Estimated by a model fitted to DFT

Within ML-r²SCAN+rVV10, Nb3Si(100) on a BiGaO3(010) substrate (remark: this method failed a lab check: work of separation) is found to have an ideal work of separation of 1.7 J m-2.
Within ML-r²SCAN+rVV10, MnPt(101) on a TaO2(110) substrate is found to have an ideal work of separation of 1.6 J m-2.